Output of a DFT surrogate for materials that may not exist.

Calculations on the AlP0.4375Sb0.5625/Al0.9375Ga0.0625As0.5Sb0.5 heterojunction grown on InP(110) with ML-HSE06 + SOC (remark: this method failed a lab check) yield a valence band offset (AlP0.4375Sb0.5625 relative to Al0.9375Ga0.0625As0.5Sb0.5) of -0.07 eV.
With ML-HSE06 + SOC, we obtain for the InAs0.125P0.875/InAs0.9375P0.0625 heterojunction grown on GaAs(110) (remark: this method failed a lab check) a valence band offset (InAs0.125P0.875 relative to InAs0.9375P0.0625) of -0.51 eV.
With ML-HSE06 + SOC, we obtain for Zn0.8125Mg0.1875Se/Ge on GaAs(001) (remark: this method failed a lab check) a valence band offset (Zn0.8125Mg0.1875Se relative to Ge) of -1.64 eV.
Calculations on the In0.9375Al0.0625As/In0.5Al0.25Ga0.25As heterojunction grown on AlAs0.25Sb0.75(110) with ML-HSE06 + SOC (remark: this method failed a lab check) yield a valence band offset (In0.9375Al0.0625As relative to In0.5Al0.25Ga0.25As) of 0.03 eV.
Calculations on the In0.5Al0.5As/In0.0625Al0.875Ga0.0625As heterojunction grown on InP(110) with ML-HSE06 + SOC (remark: this method failed a lab check) yield a valence band offset (In0.5Al0.5As relative to In0.0625Al0.875Ga0.0625As) of 0.06 eV.
Calculations on the In0.5Ga0.5As0.9375P0.0625/InP heterojunction grown on GaAs(001) with ML-HSE06 + SOC (remark: this method failed a lab check) yield a valence band offset (In0.5Ga0.5As0.9375P0.0625 relative to InP) of 0.44 eV.
With ML-HSE06 + SOC, we obtain for Si/Ge0.9375Sn0.0625 on GaAs(001) (remark: this method failed a lab check) a valence band offset (Si relative to Ge0.9375Sn0.0625) of -0.76 eV.
With ML-HSE06 + SOC, we obtain for the InP/In0.5Al0.25Ga0.25As0.3125P0.6875 heterojunction grown on InP(110) (remark: this method failed a lab check) a valence band offset (InP relative to In0.5Al0.25Ga0.25As0.3125P0.6875) of -0.13 eV.
With ML-HSE06 + SOC, we obtain for the In0.1875Al0.8125As0.4375P0.5625/InAs heterojunction grown on InP(110) (remark: this method failed a lab check) a valence band offset (In0.1875Al0.8125As0.4375P0.5625 relative to InAs) of -0.65 eV.
Calculations on the In0.1875Al0.125Ga0.6875N/In0.25Al0.625Ga0.125N heterojunction grown on In0.125Ga0.875N(10−10) with ML-HSE06 + SOC (remark: this method failed a lab check) yield a valence band offset (In0.1875Al0.125Ga0.6875N relative to In0.25Al0.625Ga0.125N) of 0.20 eV.
With ML-HSE06 + SOC, we obtain for the Si0.25Ge0.71875Sn0.03125/Ge heterojunction grown on Si0.21875Ge0.78125(110) (remark: this method failed a lab check) a valence band offset (Si0.25Ge0.71875Sn0.03125 relative to Ge) of -0.18 eV.
With ML-HSE06 + SOC, we obtain for the Al0.6875Ga0.3125As/Al0.8125Ga0.1875As0.75P0.25 heterojunction grown on GaAs(001) (remark: this method failed a lab check) a valence band offset (Al0.6875Ga0.3125As relative to Al0.8125Ga0.1875As0.75P0.25) of 0.17 eV.